# ML estimates for materials that may not exist

orthorhombic SrMgO₂ (#47) by ML-r2SCAN+U => modulus of rigidity 64 GPa